Note: every value here is a machine-learned estimate of the named method's result; none was calculated or measured. Some random noise has been added.

For the S3V complex in Si with a single Ag interstitial attached, the interstitial detachment energy (cost of moving the added interstitial far from the cluster, all species neutral) expected from ML-estimated HSE06 is 2.8 eV.
This section concerns the Ba_Ge substitutional defect and one vanadium atom in place of a host Si atom in adjacent positions in the SiGe lattice, whose binding energy (energy released when two neutral defects form a neutral pair) in ML-estimated HSE06 is 2.7 eV.
System: a complex of Sb substituting for Si and substitutional Co at nearest-neighbour separation in silicon; functional: ML-estimated HSE06; pair dissociation energy (energy needed to split the neutral pair into isolated neutral defects): 1.5 eV.
Modelling the first-neighbour pair formed by one B atom in an interstitial position and S on the Ge sublattice in Ge with ML-estimated HSE06, one finds that the pair binding energy (neutral charge states, negative if unbound) is about 3.01 eV.
In ML-estimated HSE06, the neutral-pair binding energy associated with the Zr_i defect adjacent to N at an interstitial site in SiGe, ordered as zinc blende (the real alloy is random) is about 2.6 eV.
For the S interstitial held at the dopant-decorated vacancy SbV in silicon (remark: all defects neutral), ML-estimated HSE06 gives the incremental interstitial binding energy as about 4.20 eV.
Based on ML-estimated HSE06, the pair binding strength (energy by which the neutral pair lies below its separate neutral constituents) for SiGe (F-43m) with the Ta interstitial sitting right next to the Li_i defect is estimated at 0.96 eV.
The binding energy (drop in energy from two distant neutral defects to one neutral pair) that ML-estimated HSE06 assigns to Zn at an interstitial site and an extra B atom between lattice sites in adjacent positions in the germanium lattice is about 1.68 eV.
The value we adopt for the ML-estimated HSE06 binding energy (energy released when two neutral defects form a neutral pair) of the first-neighbour pair formed by one Y atom in place of a host Si atom and vanadium substituting for Ge in SiGe (F-43m) is 3.2 eV.
Turning to the Sn_Ge substitutional defect and Y on a host lattice site side by side in Ge, the ML-estimated HSE06 neutral-state binding energy amounts to 0.5 eV.
In this work, the neutral-interstitial binding energy for the defect in germanium made by adding Ta at an interstitial site to the vacancy-centred Be3V cluster at the ML-estimated HSE06 level is 2.6 eV.
The ML-estimated HSE06 binding energy (energy released when two neutral defects form a neutral pair) for SiGe, ordered as zinc blende (the real alloy is random) with Li occupying one Ge site sitting right next to the Zr interstitial is 3.07 eV.
For reference, the ML-estimated HSE06 total neutral-cluster binding energy for a vacant site bordered by two Ge and two In in substitutional positions in Si (Fd-3m) is about 4.7 eV.
We consider the Mn interstitial immediately neighbouring interstitial Fe in SiGe, ordered as zinc blende (the real alloy is random) (remark: all defects neutral), for which the ML-estimated HSE06 defect-defect binding energy is 1.7 eV.
If you need the pair binding energy (neutral charge states, negative if unbound) for C at a site normally held by Ge paired with a single Li interstitial at nearest-neighbour distance in SiGe, ML-estimated HSE06 gives 0.4 eV.
